Output of a DFT surrogate for known or invented materials (not simulated directly).

Within ML-r²SCAN+rVV10, CsF₃K₂NbO₃Tl [I4mm] is found to have a K0 of 48.9 GPa.

Within ML-r²SCAN, AuNi₃Ti₄ [Pmm2] is found to have a K0 of 161 GPa.

Cu₃SiTe₄ [I-42m] was studied in ML-r²SCAN+rVV10, where its K0 equals 64 GPa.

O₅SSr₆ [C2/m] was studied in ML-r²SCAN+rVV10, where its K0 equals 84 GPa.

PtSn₄Y [Cmcm] was studied in ML-r²SCAN, where its K0 equals 76 GPa.

Within ML-r²SCAN, CoGaIn₂O₆ [Cm] is found to have a K0 of 171 GPa.

Within ML-r²SCAN, C₃CrTi₄ [P6₃/mmc] is found to have a K0 of 181 GPa.

CoFrGe₂Rb [Cmcm] was studied in ML-r²SCAN+rVV10, where its K0 equals 20.8 GPa.

Within ML-r²SCAN, Cu₂ScZn₁₀ [Fmmm] is found to have a K0 of 106 GPa.

AlCo₃Ga₄Ir₂ [C2/m] was studied in ML-r²SCAN, where its K0 equals 192 GPa.

Al₃Br₂Li₃PSbTe₂ [Pmm2] was studied in ML-r²SCAN+rVV10, where its K0 equals 33.4 GPa.

Within ML-r²SCAN+rVV10, AgCa₂Zn₃ [Im-3m] is found to have a K0 of 53 GPa.

Within ML-r²SCAN+U, Gd₂O₅Zr [C2/c] is found to have a K0 of 142 GPa.

Within ML-r²SCAN+rVV10, Co₅Ga₄In [P4/mmm] is found to have a K0 of 161 GPa.

BO₂₈PTi₆V₈ [P1] was studied in ML-r²SCAN+U+rVV10, where its K0 equals 144 GPa.

Se₃TeTm₄ [P6₃/mmc] was studied in ML-r²SCAN+rVV10, where its K0 equals 86 GPa.